# Learned estimates of DFT results

## (10-14) rhombohedral KSr3PtO6 surface [R-3c]
ML-r2SCAN meta-GGA results
work function Φ: 3.26 eV

## (1 0 5) tetragonal Ba2Eu2Mo2N surface [I4_1/amd]
ML-r2SCAN meta-GGA results
work function Φ: 2.40 eV

## (1 0 2) tetragonal Ni5Be3 surface [P4/mmm]
ML-r2SCAN meta-GGA results
work function Φ: 4.90 eV

## (1 1 4) tetragonal Ir2Pt6BeSi3 surface [P-4m2]
ML-r2SCAN meta-GGA results
work function Φ: 5.17 eV

## Nb4Mn3 [I-43d], (411) surface
ML-r2SCAN meta-GGA results
work function Φ: 3.79 eV

## (1 1 0) orthorhombic ZrFeGa surface [Imma]
ML-r2SCAN meta-GGA results
work function Φ: 3.99 eV

## (21-31) rhombohedral La2Co3Sn surface [R-3m]
ML-r2SCAN meta-GGA results
work function Φ: 2.81 eV

## (1 1 0) cubic MgBe surface [Pm-3m]
ML-r2SCAN meta-GGA results
work function Φ: 3.73 eV

## (2 0 1) monoclinic ZrTaN2 surface [C2/m]
ML-r2SCAN meta-GGA results
work function Φ: 2.95 eV

## Y4PtSe3 [Cmmm], (110) surface
ML-r2SCAN+rVV10 results
work function Φ: 3.70 eV

## Th2CrCu2 [Cmcm], (010) surface
ML-DFT (PBEsol) results
work function Φ: 3.11 eV

## (1 0 2) orthorhombic AlNiGa3 surface [Pnma]
ML-r2SCAN meta-GGA results
work function Φ: 4.29 eV